Approximate values: calculated results with some random noise added.

This section concerns the Cd-on-Ga or Cd-on-In substitutional defect at the interface of In₀.₅Ga₀.₅P on (001) GaAs (1.56×10¹⁴ per cm²), whose interfacial segregation energy relative to bulk GaAs in approximate HSE06 is about -0.09 eV.
The approximate r2SCAN number for the interfacial segregation energy relative to bulk GaAs of AlAs on (001) GaAs with C substitution for As at the interface (0.78×10¹⁴ per cm²) is -0.51 eV.
In approximate r2SCAN, the segregation energy relative to bulk silicon associated with substitutional Pb on Ge or Si sites at the Si₀.₅Ge₀.₅/Si(111) interface (1.95×10¹⁴ per cm²) (remark: the alloy is an ordered stand-in) is about 0.03 eV.
Using approximate HSE06, we find that the interfacial segregation energy relative to bulk In₀.₅Ga₀.₅As for the In₀.₅Ga₀.₅As/InP(001) heterojunction with an interfacial F interstitial (1.43×10¹⁴ per cm²) is -0.20 eV.
At the approximate HSE06 level, the interfacial segregation energy relative to bulk Al₀.₂₅Ga₀.₇₅As for Al₀.₂₅Ga₀.₇₅As on (001) GaAs with N substitution for As at the interface (1.56×10¹⁴ per cm²) is about -0.07 eV.
The table lists the approximate r2SCAN segregation energy relative to bulk germanium for Li as an interstitial at the interface of GaAs on Ge(110) (1.46×10¹⁴ per cm²) as -0.03 eV.
